None of the values below was calculated or measured; each is a machine-learned estimate of what the named method would yield. Some random noise has been added.

Within the ML-estimated DFT (r2SCAN) approximation, the separation energy per unit area (after relaxation, impurity kept on the side that minimizes the energy) for the Pb(111)/La2SiO5(100) interface with B at a coverage of 0.80 ML (remark: not checked against measurements) takes the value 0.9 J m-2.
Based on ML-estimated hybrid DFT (HSE06), the binding energy of the complex (energy cost of separating the pair) for neutral pair from neutral constituents for the Cr-Hf pair (Cr(i)–Hf(Si)) in diamond cubic silicon (Fd-3m) is estimated at about 1.2 eV.
The short answer is that the ML-estimated hybrid DFT (HSE06) complex binding energy for neutral defects (positive if bound) for the Ni(Ge)-N(Ge) associate in zinc-blende SiGe (an ordered alloy) is 1.31 eV.
In this work, the binding energy (positive if they attract) (between neutral defects) for arsenic substituting for silicon neighboring manganese substituting for silicon in sinoite (Si₂N₂O) at the ML-estimated hybrid DFT (HSE06) level is 4.9 eV.
With exchange and correlation described by ML-estimated hybrid DFT (HSE06), the binding energy (positive if they attract) (between neutral defects) for the Br_Si-V_Si complex in zincblende SiGe (alloy in an ordered configuration) is 2.51 eV.
According to ML-estimated hybrid DFT (HSE06), the neutral-interstitial binding energy for the defect in diamond cubic Si made by adding interstitial Co to a cluster of four Mg substituted next to a vacancy equals 2.67 eV.
Q: What is the ML-estimated r²SCAN+rVV10 relaxed separation work for Pt(111) bonded to La-terminated La2SiO5(010) with Ti at 8.1 atoms per nm² in between (remark: this method failed a lab check: a work of adhesion's change between two substrates)? A: 1.47 J m-2.
